Estimates from a network trained on simulations for possibly hypothetical materials (not calculations).

Crystal  Space group  System  Method  Remark  Result
amorphous AlSrSiOx (Al:Sr:Si = 56:29:15)  -  -  ML-r2SCAN with HSE06's shift  a learned potential made the glass; this method failed a lab check  estimated Tauc gap 5.6 eV
Pr₂O₂Te(103) [I4/mmm] on a CuBSe₂(103) [I4̄2d] substrate  -  -  ML-r2SCAN+rVV10 with HSE06 band edges  4f levels left out  valence offset (film less substrate) 0.1 eV
MgTiSi₂O₇  C2  -  ML-r²SCAN  -  electronic permittivity 3.6
amorphous Si-Sr-O-N (cation ratio Si:Sr = 73:27, N/(N+O) = 0.22)  -  -  ML-r²SCAN  a learned potential made the glass  estimated gap with tail states 3.5 eV
GaN(101̄0) covered by Zr₂Ga  -  -  ML-r²SCAN  -  interface energy -0.4 J/m²
CaH₂(011) [Pnma] grown on PdSe₂(001) [Pbca]  -  -  ML-r2SCAN+rVV10  this method failed a lab check  work of separation 0.5 J/m²
InAs₁₋ₓPₓ (x = 0.4375)/Zn₀.₀₆₂₅Cd₀.₉₃₇₅S₀.₉₃₇₅Se₀.₀₆₂₅ grown on GaAs(110)  -  -  ML-HSE06 + SOC  this method failed a lab check  electron barrier from the first layer into the second -0.1 eV
Hf in the Au matrix (T = 850 K)  -  -  ML-r²SCAN  -  free energy of segregation to grain boundaries -0.2 eV
amorphous Hf75Al25 oxynitride with 20% N  -  -  ML-r²SCAN  a learned potential made the glass  static dielectric constant 19
ScNiAuAsP  P4/nmm  -  ML-r²SCAN  -  shear modulus 35 GPa
Rb2Al4O7  P-1  (1-10) surface  ML-r²SCAN  -  surface energy 1.0 J/m²
Ni₃Al₂PtO₈  R3̄m  point defect V_O⁰, O-rich  ML-r²SCAN  -  formation energy 3.7 eV